Estimated by a model fitted to DFT

InGaAs2 in P-4m2, interstitial I diffusion, ordered zinc-blende, charge -1
functional: ML-HSE06
diffusion barrier: 0.79 eV

beta-Ga2O3, P_Ga-O_i pair
functional: ML-estimated HSE06
complex binding energy, P_Ga(+2) + O_i(0) → P_Ga–O_i(+2): 0.29 eV

zinc-blende CdTe in F-43m, C_Cd-Cl_Te complex
functional: ML-estimated HSE06
remark: shallow levels aren't counted
transition level above valence band (+1/0): 1.44 eV

bixbyite In2O3, first-neighbour pair formed by substitutional Si on the O site and Si at a site normally held by In
functional: ML-estimated HSE06
remark: shallow levels aren't counted
ε(+7/+5) − E_V: 0.88 eV